- MgGa3GeN5 [Cmc2_1], Sb replacing Ge (Sb_Ge): an ML model of the study of a defect (r2SCAN, against HSE06's band edges, with one trapped carrier's self-interaction removed) (remark: further charges may be stable) defect's formation energy in mid-gap, under the growth that favours it 1.84 eV
- Mg2ZrO4 [Fd-3m], interstitial Zr, in the growth that favours it most: ML-r2SCAN with HSE06 band edges (remark: further charges may be stable) formation energy with Fermi level in mid gap 0.91 eV
- Ag2In2Se3S [C2], interstitial Zn: an ML model of the study of a defect (r2SCAN+rVV10, against HSE06's band edges) (remark: further charges may be stable) defect's formation energy in mid-gap, under the growth that favours it 1.80 eV
- V2Te2O9 [P21/c], Cl on O's site, in the growth that favours it most: ML-r2SCAN with HSE06 band edges (remark: further charges may be stable) formation energy with Fermi level in mid gap 0.79 eV
- BeZnSn2As4 [I-4], Al replacing Sn (Al_Sn), Δμ at the growth limit of lowest defect ΔHf: ML-r2SCAN with HSE06 band edges (remark: further charges may be stable) formation energy with Fermi level in mid gap -0.08 eV
- SrAl2Se4 [Fd-3m], Li replacing Sr (Li_Sr), Δμ at the growth limit of lowest defect ΔHf: ML-r2SCAN with HSE06 band edges (remark: further charges may be stable) formation energy with Fermi level in mid gap -0.11 eV
- tin(IV) sulfide [Fd-3m], F replacing S (F_S): an ML model of the study of a defect (r2SCAN+rVV10, against HSE06's band edges) (remark: further charges may be stable) defect's formation energy in mid-gap, under the growth that favours it -0.02 eV
- Sr6CaZr(BO3)6 [R-3], Ge replacing B (Ge_B), Δμ at the growth limit of lowest defect ΔHf: ML-r2SCAN with HSE06 band edges (remark: further charges may be stable) formation energy with Fermi level in mid gap 1.44 eV
- scandium sesquisulfide [Fddd], Mg replacing Sc (Mg_Sc), Δμ at the growth limit of lowest defect ΔHf: ML-r2SCAN with HSE06 band edges (remark: further charges may be stable) formation energy with Fermi level in mid gap 0.49 eV
- aluminium sulphide [Pc], Al self-interstitial (Al_i), Δμ at the growth limit of lowest defect ΔHf: ML-r2SCAN with HSE06 band edges (remark: further charges may be stable) formation energy with Fermi level in mid gap 1.99 eV
- Sr2InSiP [P21/m], interstitial H, in the growth that favours it most: ML-r2SCAN+rVV10 with HSE06 band edges (remark: further charges may be stable) formation energy with Fermi level in mid gap 0.70 eV
- K2CaCdSb2 [P-4m2], In on Cd's site: an ML model of the study of a defect (r2SCAN, against HSE06's band edges) (remark: further charges may be stable) defect's formation energy in mid-gap, under the growth that favours it 0.08 eV
- Ti3SnO8 [Immm], Al replacing Ti (Al_Ti): an ML model of the study of a defect (r2SCAN, against HSE06's band edges) (remark: further charges may be stable) defect's formation energy in mid-gap, under the growth that favours it 0.34 eV
- indium monoselenide [P6_3/mmc], interstitial Te (Te_i): an ML model of the study of a defect (r2SCAN+rVV10, against HSE06's band edges) (remark: further charges may be stable) defect's formation energy in mid-gap, under the growth that favours it 1.66 eV
- calcium metaantimonate [P-31m], Au replacing O (Au_O), Δμ at the growth limit of lowest defect ΔHf: ML-r2SCAN with HSE06 band edges (remark: further charges may be stable) formation energy with Fermi level in mid gap 3.11 eV
- Na3BN2 [C2/m], Be replacing B (Be_B), Δμ at the growth limit of lowest defect ΔHf: ML-r2SCAN with HSE06 band edges (remark: further charges may be stable) formation energy with Fermi level in mid gap 0.90 eV